Neural-network predictions for known or invented materials (not first-principles results).

tetragonal silver in I41/amd, #141, dilute W impurity by ML-r²SCAN => solution energy E_sol (elemental solute reference) 3.4 eV
CaZrO3/LaSc0.5Lu0.5O3 on NdGaO3(001) by an ML model of a dielectric-dependent hybrid+SOC (remark: this method failed a lab check) => band offset CBM(LaSc0.5Lu0.5O3) − CBM(CaZrO3) 1.0 eV
NbO(110)/Ir(111) interface by ML-r²SCAN+rVV10 (remark: this method failed a lab check) => interfacial work of separation 4.0 J/m²
P-3m1 MgCl2(0001) on P63/m Si3N4(0001) by ML-r²SCAN+rVV10 with HSE06 band edges => band offset VBM(MgCl2) − VBM(Si3N4) -3.1 eV
tetragonal CuMnSn in I4/mmm, #139, Mn–Cu exchange defect, charge: 0 by ML-r²SCAN => site-exchange energy for two neighboring atoms 0.4 eV
non-crystalline As20Sb53Te24S3 by ML-r²SCAN (remark: a learned potential made the glass) => static relative permittivity 42
Fm-3m Au(111) deposited on R-3m CdCN2(01-12) by ML-r²SCAN+rVV10 (remark: this method failed a lab check) => interfacial work of separation 0.7 J/m²
TiAl/Si(001), with interfacial C by ML-r²SCAN with HSE06 band edges (remark: this method failed a lab check) => n-type Schottky barrier height 0.3 eV